Surrogate-model predictions

corundum (aluminum oxide), lithium interstitial next to aluminum-site zinc; ML-estimated HSE; Eb (EF = Ev + Eg/2, energy released on pairing): 0.72 eV
4H-SiC (space group P63mc), N on C's site next to Ru on C's site; ML-predicted HSE; Eb (n-type limit, EF = Ec, energy released on pairing): 0.85 eV
2H-tungsten diselenide, tungsten-site magnesium next to selenium-site chlorine; surrogate HSE (remark: shallow levels aren't counted); charge-state transition level (+/0) referenced to the VBM: 0.07 eV
wurtzite GaN (space group P63mc), C on Ga's site next to interstitial Cu; ML-HSE (remark: shallow levels aren't counted); charge-state transition level (2+/0) referenced to the VBM: 2.13 eV